Estimates only: a machine-learned model predicted what each named method would give, and no value below is a calculation or measurement. Some random noise has been added.

In the ML-estimated r2SCAN description of Bi on the Si sublattice at the Si(110) face beneath a layer of Pt2Sn3 (remark: an idealized interface), the interface segregation energy (lowest-energy interface site minus semiconductor bulk site) is -1.2 eV.
According to ML-estimated r2SCAN, the relaxed work of separation for Pd(111) on Pt-ended delafossite-type PtCoO2(0001) with H at a dose of 6.3e14 cm^-2 trapped beneath the film (remark: not checked against measurements) equals 2.9 J/m2.
Evaluating the complex binding energy (sum of the two neutral formation energies minus that of the neutral pair) for the nearest-neighbour pair of a single Te atom replacing P and the B-on-Ga substitution in zinc-blende GaP with ML-estimated HSE06 gives 0.7 eV.
Method: ML-estimated HSE06; property: binding energy (cost of moving the two defects far apart, all species neutral); structure: a defect pair in SiGe with the Ba_Si substitutional defect next to one Na atom in place of a host Ge atom; value: 3.0 eV.
Within the ML-estimated HSE06 approximation, the pair binding energy (energy of the isolated neutral defects minus that of the neutral pair) for one F atom adsorbed on the sheet in the first coordination shell of substitutional Fe on the W site in monolayer WSe2 takes the value about 1.7 eV.
With ML-estimated HSE06, the neutral-pair binding energy for the first-neighbour pair formed by the Mn_i defect and substitutional S on the N site in wurtzite GaN is about 1.0 eV.
The work of separation (relaxed separated slabs minus the joined interface, per unit area, with the impurity on its preferred side) that ML-estimated r2SCAN+rVV10 assigns to an overlayer of CoAl(110) on WSi-ended W5Si3(110) (W5Si3 structure) with S at 0.12 monolayer coverage at the buried interface (remark: this method has passed no lab check, and failed one on pairs that react) is about 3.1 J/m².
ML-estimated r2SCAN | the Pd(001)/rock salt-type TiN(001) interface with 9.8e14 atoms/cm² of N (remark: not checked against measurements) | interfacial work of separation (both surfaces relaxed, impurity retained by the one that binds it more strongly) | 0.0 J/m2
The ML-estimated HSE06 data give the binding energy for a complex of one Cl atom in place of a host O atom and a single N interstitial at nearest-neighbour separation in wurtzite ZnO (remark: all defects neutral) as 0.95 eV.
According to ML-estimated r2SCAN, the segregation energy (best interface site versus semiconductor bulk, negative values favour pile-up) for the Cu interstitial at the interface of Si(111) with an overlayer of CrGe (remark: an idealized interface) equals -0.8 eV.
